Estimates, from a fitted model

Columns: ML-estimated incompressibility [gigapascals]; ML-estimated formation energy [eV/atom]; ML-estimated thermal conductivity k [W/m·K]; ML-estimated Debye temperature [K]
CsAlS<sub>2</sub> [Fd-3m, no. 227], 23.6 -1.6 1.63 192
K<sub>0.5</sub>Na<sub>0.5</sub>F, 38.6 -3.0 5.4 396
ZnReH<sub>9</sub>, 19.1 0.06 2.08 284
Zr2Zn0.01Ir0.99P, 177 -1.2 9.8 328
LaO5Zn3 [Pbam], 134 -2.3 3.22 404
Ca<sub>2</sub>Ni<sub>7</sub>As<sub>4</sub>, 117 -0.59 17.9 340
DyY<sub>4</sub> [P4/mbm, no. 127], 40.0 -0.06 9.9 212
BaCuO3, 81 -1.7 2.97 295
germanium monoxide (GeO), 39.6 -1.4 6.4 380
CoP<sub>2.76</sub>As<sub>0.24</sub>, 160 -0.44 18.7 624
InS<sub>0.15</sub>Sb<sub>0.85</sub>, 48.6 -0.20 2.52 194
Ti0.87Zr0.194Al0.8986Te0.0374, 110 -0.44 17.4 471
EuSi3Ni [I4mm], 95 -0.60 20.1 407
Y<sub>3</sub>Au, 56 -0.50 1.16 183
DySbS [F-43m], 75 -1.6 13.0 255
TiAu2O5, 126 -1.2 6.2 330